# Estimates from a network trained on simulations for known or invented materials

Pbca HfO2(010) on Fm-3m Rb2Se(110); ML-r2SCAN+rVV10 with HSE06 band edges; valence band offset of HfO$_2$ with respect to Rb$_2$Se -2.19 eV